Within ML-r2SCAN+rVV10, Sc(0001) on B-ended TiB2(0001) (aluminium diboride structure) (remark: this method failed a lab check) is found to have an interface separation energy of 5.97 J m-2.
the Cu (111)–ReO3 (110) interface was studied in ML-r2SCAN+rVV10 (remark: this method failed a lab check), where its interface separation energy equals 0.92 J m-2.
Within ML-r2SCAN+rVV10, the CuAu (101)–NaTaO3 (010) interface (remark: this method failed a lab check) is found to have an interface separation energy of 0.59 J m-2.
Within ML-r2SCAN+rVV10, the Ce (111)–LaScO3 (001) interface (remark: this method failed a lab check) is found to have an interface separation energy of 1.70 J m-2.